Machine-learning estimates, not calculations

When Fm-3m YSe(100) on P63/mmc Ta2AlC(0001) is calculated with ML-estimated r2SCAN+rVV10, the work of separation is 2.1 J/m².